Values estimated by a neural network for known or invented materials (not first-principles results):

PS in P21/c by ML-r2SCAN+rVV10 -> predicted E$_{g}$^dir 2.70 eV
KRb2Cu2F6 in C2/m, No. 12 by ML-r2SCAN+U+rVV10 -> spin polarization P at the Fermi energy -100 %
Sc$_{3}$Ba$_{2}$Te in Imma by ML-r2SCAN+rVV10 -> atomic volume 34.7 Å³/atom
La$_{2}$YZrO in P4/mmm by ML-r2SCAN+rVV10 -> maximum plasma energy ħω_p 3.45 eV